Machine-learning estimates, not calculations

Calculations on the bcc Ta (100)/tetragonal NiF2 (101) interface with estimated r²SCAN+rVV10 (remark: this method failed a lab check: work of separation) yield a work of separation of 1.63 J/m². With estimated r²SCAN+rVV10, we obtain for the tetragonal ZrSiSe (001)/tetragonal TiAl3 (001) interface a work of separation of 1.36 J/m². Calculations on the cubic YB12 (111)/hexagonal SrPd5 (0001) interface with estimated r²SCAN+rVV10 yield a work of separation of 4.62 J/m². With estimated r²SCAN+rVV10, we obtain for the monoclinic MoO2 (010)/rhombohedral MgPdF6 (0001) interface (remark: this method failed a lab check: work of separation) a work of separation of 0.68 J/m². Calculations on the tetragonal CuMnAs (001)/bcc Mo (110) interface with estimated r²SCAN+rVV10 yield a work of separation of 4.28 J/m². With estimated r²SCAN+rVV10, we obtain for P6/mmm LaGa2(0001) on P63/mmc SrCuAs(0001) (remark: this method failed a lab check: work of separation) a work of separation of 1.23 J/m². With estimated r²SCAN+rVV10, we obtain for the MgB-ended aluminium diboride-structured MgB2 (10−14)/Ni (001) interface (remark: this method has passed no lab check, and failed one on pairs that react) a work of separation of 3.67 J/m². Calculations on the cubic MgPd (110)/cubic YSb (100) interface with estimated r²SCAN+rVV10 yield a work of separation of 1.47 J/m². With estimated r²SCAN+rVV10, we obtain for the cubic C (111)/cubic CuI (111)B interface a work of separation of 0.89 J/m². Calculations on the cubic LaMg (100)/hexagonal ScB2 (10-11) interface with estimated r²SCAN+rVV10 yield a work of separation of 2.14 J/m². With estimated r²SCAN+rVV10, we obtain for the cubic ScAl3 (100)/cubic CsF (100) interface (remark: this method failed a lab check: work of separation) a work of separation of 0.82 J/m². Calculations on the cubic HoTl (111)/orthorhombic Na2PtO2 (011) interface with estimated r²SCAN+rVV10 (remark: this method failed a lab check: work of separation) yield a work of separation of 1.3 J/m².